Learned estimates of DFT results for materials that may not exist (not first-principles results).

With ML-DFT (r2SCAN), we obtain for a (40-1)-oriented NiTiMoO₆ surface (C2/c) a predicted forbidden gap width at the crystal surface of 2.08 eV.
Calculations on a (001)-oriented LiTaSe₃ surface (Pnma) with ML-DFT (r2SCAN) yield a predicted forbidden gap width at the crystal surface of 0.47 eV.
Calculations on a (310)-oriented Rb₈ZrMo₆O₂₄ surface (C2/m) with ML-DFT (r2SCAN) yield a predicted forbidden gap width at the crystal surface of 4.17 eV.
With ML-DFT (r2SCAN), we obtain for the (010) surface of KTa3O8 (Cmcm) a predicted forbidden gap width at the crystal surface of 3.59 eV.
Calculations on a (10-10)-oriented Sn₆GeO₈ surface (P6₃mc) with ML-DFT (r2SCAN) yield a predicted forbidden gap width at the crystal surface of 1.95 eV.
Calculations on a (11-20)-oriented Sr₂LaSbO₆ surface (R-3) with ML-DFT (r2SCAN) yield a predicted forbidden gap width at the crystal surface of 3.21 eV.
With ML-DFT (r2SCAN), we obtain for a (011)-oriented InOsO₄ surface (P2₁/c) a predicted forbidden gap width at the crystal surface of 0.14 eV.
Calculations on a (102)-oriented SnAs₆Pb₄S₁₄ surface (I-42m) with ML-DFT (r2SCAN) yield a predicted forbidden gap width at the crystal surface of 1.54 eV.
With ML-DFT (r2SCAN), we obtain for a (100)-oriented K₂AgTlO₃ surface (P2₁/c) a predicted forbidden gap width at the crystal surface of 1.24 eV.
With ML-DFT (r2SCAN), we obtain for a (001)-oriented CdSiO₃ surface (P-1) a predicted forbidden gap width at the crystal surface of 2.88 eV.
Calculations on a (11-20)-oriented InAlTeSe surface (R3m) with ML-r²SCAN+rVV10 yield a predicted forbidden gap width at the crystal surface of 1.01 eV.
Calculations on a (11-26)-oriented Cu₂FeRh₃O₇ surface (R3m) with ML-r²SCAN+U yield a predicted forbidden gap width at the crystal surface of 0.20 eV.
Calculations on a (111)-oriented K₂B₁₂H₁₂ surface (Fm-3) with ML-DFT (r2SCAN) yield a predicted forbidden gap width at the crystal surface of 5.93 eV.
Calculations on a (01-12)-oriented MgCdO₂ surface (R-3m) with ML-DFT (r2SCAN) yield a predicted forbidden gap width at the crystal surface of 1.49 eV.
With ML-r²SCAN+rVV10, we obtain for a (101)-oriented Sr₂GdInSe₄ surface (P2/m) a predicted forbidden gap width at the crystal surface of 0.43 eV.
With ML-r²SCAN+U, we obtain for a (100)-oriented TiF₃ surface (C2/c) a predicted forbidden gap width at the crystal surface of 0.98 eV.